Estimates, from a fitted model

Each compound, then its ML-estimated band-gap energy [eV]
FeN2C2Cl0.04S1.96 [C2/m], 3.25
CrSbFe2Se5, 0.47
Na0.1K1.9LiTaS4, 3.12
Sr4Tb2O7 (strontium terbium oxide), 4.90
NiAs2PdSO5, 2.13
Fe0.9Ce0.1As3O9, 2.97
Gd4GePb4O16, 2.74
AsBMn2Se5, 1.77
Li2Al2GeTe6, 1.24
ZrS0.69Se1.31, 1.30
TlBiPbSe3, 0.10
ScYb3O6 (scandium ytterbium oxide), 4.62
Cs3Sn2P3Se8, 1.85
RbTmSnS4 (rubidium thulium tin sulfide), 2.49
Nd4(SiS4)3, 3.01
Y2CoGaTe6 (yttrium cobalt gallium telluride), 0.44
NiSi(BO3)2, 4.84
CsLiO (cesium lithium oxide), 3.42
Mg0.7Ni0.3O (magnesium nickel oxide), 4.38
Tl2NdAs2S7, 1.92
Fe1.46Cr0.54O3 [R-3c], 1.85
Cd0.18Fe0.02Sc2.4Ag0.4S4, 1.85
La2Mn2O7, 1.72
Li2.55K0.45N (lithium potassium nitride), 1.92